tetragonal Co4MgMn3 (#123) / ML-DFT-PBEsol / intrinsic resistivity at 300 K 30.4 μΩ·cm
tetragonal In2Ag5Cu (#123) / ML-DFT (r2SCAN) / intrinsic resistivity at 300 K 5.9 μΩ·cm
rhombohedral SnGeAs2 (#160) / ML-DFT (r2SCAN) / intrinsic resistivity at 300 K 45.3 μΩ·cm
tetragonal Ir10FeAl3Se18 (#123) / ML-DFT (r2SCAN) / intrinsic resistivity at 300 K 90 μΩ·cm
rhombohedral V3CrNiSc (#160) / ML-DFT (r2SCAN) / intrinsic resistivity at 300 K 77 μΩ·cm
rhombohedral Mo5In2N3 (#166) / ML-DFT (r2SCAN) / intrinsic resistivity at 300 K 85 μΩ·cm
monoclinic Pd4Ti7TaC4 (#6) / ML-DFT-PBEsol / intrinsic resistivity at 300 K 56 μΩ·cm
tetragonal TcNiSc (#129) / ML-DFT-PBEsol / intrinsic resistivity at 300 K 24.5 μΩ·cm
tetragonal Rh2YGe2 (#139) / ML-DFT-PBEsol / intrinsic resistivity at 300 K 23.0 μΩ·cm
SrFe2Al9 (Cmmm) / ML-DFT (r2SCAN) / intrinsic resistivity at 300 K 58 μΩ·cm
Zr2RhCu (Amm2) / ML-DFT (r2SCAN) / intrinsic resistivity at 300 K 44.8 μΩ·cm
monoclinic Al6Zn8Y3Sr2 (#11) / ML-DFT (r2SCAN) / intrinsic resistivity at 300 K 42.1 μΩ·cm
YCuPd (P-421m) / ML-DFT (r2SCAN) / intrinsic resistivity at 300 K 22.0 μΩ·cm
cubic IrTl8La24C7 (#221) / ML-PBEsol + SOC / intrinsic resistivity at 300 K 169 μΩ·cm
orthorhombic GaCoZr (#62) / ML-DFT (r2SCAN) / intrinsic resistivity at 300 K 82 μΩ·cm
Mn3TcB4 (Pm) / ML-DFT-PBEsol / intrinsic resistivity at 300 K 49 μΩ·cm
PdAlO2 (P63/mmc) / ML-DFT (r2SCAN) / intrinsic resistivity at 300 K 6.0 μΩ·cm
CaHf3ZrN3 (Pmmm) / ML-DFT (r2SCAN) / intrinsic resistivity at 300 K 32.2 μΩ·cm
Sc6GaS4 (Cmcm) / ML-DFT (r2SCAN) / intrinsic resistivity at 300 K 101 μΩ·cm
tetragonal Pd8In9Zn9Zr11 (#123) / ML-DFT (r2SCAN) / intrinsic resistivity at 300 K 59 μΩ·cm
Ti3Ru4As (P4/mmm) / ML-DFT (r2SCAN) / intrinsic resistivity at 300 K 31.5 μΩ·cm
orthorhombic Ga2AuSc (#63) / ML-DFT-PBEsol / intrinsic resistivity at 300 K 26.6 μΩ·cm
tetragonal Pt21Ni11Ga4 (#123) / ML-DFT (r2SCAN) / intrinsic resistivity at 300 K 18.5 μΩ·cm
rhombohedral Sc2SiSe (#166) / ML-PBEsol + SOC / intrinsic resistivity at 300 K 21.3 μΩ·cm
Mg3Ga (Pm-3m) / ML-DFT (r2SCAN) / intrinsic resistivity at 300 K 7.0 μΩ·cm
hexagonal Co3MgB2 (#180) / ML-DFT (r2SCAN) / intrinsic resistivity at 300 K 35.9 μΩ·cm
ZrTi2As (Cmcm) / ML-DFT (r2SCAN) / intrinsic resistivity at 300 K 38.2 μΩ·cm
hexagonal Au2Ga6In3Dy6 (#187) / ML-DFT (r2SCAN) / intrinsic resistivity at 300 K 53 μΩ·cm
triclinic RhMgLa2O6 (#2) / ML-DFT (r2SCAN) / intrinsic resistivity at 300 K 100 μΩ·cm
Hf5CuZn4 (P4/mmm) / ML-DFT (r2SCAN) / intrinsic resistivity at 300 K 51 μΩ·cm
rhombohedral Re3Nb3Ti2 (#160) / ML-DFT (r2SCAN) / intrinsic resistivity at 300 K 10.0 μΩ·cm
Nb4Al2Zn4Ir3Rh3 (Pmm2) / ML-DFT (r2SCAN) / intrinsic resistivity at 300 K 44.0 μΩ·cm